Estimates from a network trained on simulations for real and hypothetical materials:

With ML-r2SCAN+rVV10, we obtain for a (1-10)-oriented AuCl2 surface in P-1 a surface energy of 0.2 J/m².